crystal, symmetry, system, method, result
cubic CrMnRuSi, F-43m, -, ML-DFT (r2SCAN), formation energy -0.4 eV per atom
tetragonal Ca3Mg4Al3Pt3, P4/mmm, "neutral vacant Al site, under aluminum-rich conditions", ML-DFT (r2SCAN), formation energy 1.6 eV